Estimates, from a fitted model

# ML-estimated stiffness coefficient C12 [GPa]; ML-estimated room-temperature thermal conductivity [W/(m K)]; ML-estimated melting point [kelvins]; ML-estimated θ_D [K]
Cl2CsNa | 10.6, 0.91, 860, 200
Na0.75Li0.25F | 25.7, 8.3, 1100, 510
MnSb$_{0.7}$P$_{0.3}$ | 39.6, 7.7, 1200, 290
Ba0.08Na0.92 | 5.7, 44.3, 410, 150
Na4FeAg2As3 | 25.1, 1.35, 930, 220
Hf$_{0.51}$Y$_{0.49}$O$_{1.909}$ | 105, 2.18, 2600, 510
Rb$_6$Co$_4$F$_{15}$ | 36.7, 2.10, 1100, 330
Li2SBr6 | 10.9, 0.88, 560, 160
C$_2$CoGe | 89, 30.5, 1300, 500
Y$_2$Se$_3$ | 30.8, 2.59, 1900, 250
Rh0.04Pt0.96 | 242, 55, 1900, 240
BeSn$_2$I$_8$Br$_2$ | 6.4, 0.51, 460, 110
K$_2$Rb$_2$ZnF$_6$ | 21.2, 1.17, 970, 270
Nb$_{1.6}$Co$_{1.4}$ | 143, 7.3, 1700, 400
KLiBr2 | 10.2, 1.50, 830, 190
SrFe$_2$Te$_3$ | 26.5, 1.68, 1300, 180
DyCo2B2C | 129, 23.8, 2000, 480
Ti$_{0.26}$V$_{0.74}$ | 112, 16.4, 1800, 340
Fe$_{0.48}$Ni$_{0.52}$ (Fm$\bar{3}$m) | 136, 137, 1700, 430
LiPr | 19.7, 18.1, 860, 190
ScCl$_2$ | 16.6, 5.4, 1000, 260
VGe$_2$ | 49.6, 10.2, 1400, 490
Fe$_{0.4}$Co$_{9.6}$ | 157, 102, 1700, 450
Ti$_{4.31}$Co$_{8.69}$ | 142, 15.0, 1600, 430
SnI1.84Br0.16 | 10.9, 0.52, 550, 120
Dy$_3$HoO$_{16}$V$_4$ | 51, 6.4, 2000, 420
Fe$_{3.88}$Co$_{3.12}$ | 146, 122, 1700, 470
Al1.16Pt2.84 | 194, 20.6, 1700, 300
RbBF$_3$ (Pm$\bar{3}$m) | 16.9, 2.41, 560, 210
Ag$_{0.9}$Au$_{0.1}$ | 93, 294, 1200, 220
CsLaO$_2$ | 54, 1.94, 1900, 270
AgPb3 | 45.1, 22.6, 550, 110